Within ML-r2SCAN, P4O3N (space group Pm-3m) is found to have a shear modulus G of 30.0 GPa.
La9Th2Si4Ni6B (space group Pmmm) was studied in ML-r2SCAN, where its shear modulus G equals 25.3 GPa.
Within ML-PBEsol, AgTi4N2 (space group Cmcm) is found to have a shear modulus G of 101 GPa.
Within ML-r2SCAN+U, Mn2Ra3O8 (space group R-3m) is found to have a shear modulus G of 32.4 GPa.
Within ML-r2SCAN, ScAg2Cu4 (space group I4/mmm) is found to have a shear modulus G of 37.2 GPa.
Sn4ZnNd2 (space group P-4m2) was studied in ML-r2SCAN+rVV10, where its shear modulus G equals 34.8 GPa.
Co2Fe2Au (space group R-3m) was studied in ML-r2SCAN, where its shear modulus G equals 68 GPa.
Within ML-r2SCAN+rVV10, PbCr5Te2 (space group I4/mmm) is found to have a shear modulus G of 25.0 GPa.
AlF3·HF (space group Cm) was studied in ML-r2SCAN+rVV10, where its shear modulus G equals 44.5 GPa.
Within ML-r2SCAN, La2MgSnO6 (space group R-3) is found to have a shear modulus G of 71 GPa.
Within ML-r2SCAN, MgSiO3 (space group C2/c) is found to have a shear modulus G of 79 GPa.
HfAl2Cu2Ag4B2O11 (space group P21) was studied in ML-r2SCAN, where its shear modulus G equals 42.5 GPa.